Estimates, from a fitted model

For each compound: ML-estimated refractive index n; ML-estimated high-frequency dielectric constant; ML-estimated band-gap energy [eV]; ML-estimated polycrystalline bulk modulus [GPa]; ML-estimated total thermal conductivity [W/(m K)]
MnNiO7PtS 2.0 3.97 2.46 93 3.61
Al2Cs2H9Li 1.7 2.81 5.10 13.0 1.53
Al3SiH13 1.7 2.99 5.83 11.7 4.62
NaPrTl2F6 (Fm-3m) 1.7 2.82 4.82 38.6 0.72
Cs2Ca(CO3)2 1.6 2.66 6.29 41.3 1.41
ordered Ba2Zr0.5Ti0.5SiO6 2.0 3.73 3.69 104 2.05
Zn3WN4 2.5 6.0 2.73 154 10.8
Ba3Tb4Br6O24 1.7 3.23 4.82 48.5 1.35
Rb3SBr7 2.0 3.69 2.21 12.8 0.53
Pb3WBr1.85I0.15O5 2.3 4.91 3.19 36.2 0.66
LaTeF 2.7 6.8 1.76 71 2.52
Ti0.1Te2Mo0.9 4.4 17.1 0.65 39.4 6.7
CsBa2Cl5 (P2_1/c) 1.7 2.79 7.58 23.2 0.77
Mg3Ag4F10 1.6 2.32 4.92 81 1.99
Ir0.68V0.32O2 1.5 11.5 0.84 272 17.6
Eu2MgAs2 3.2 9.6 0.81 49.5 1.62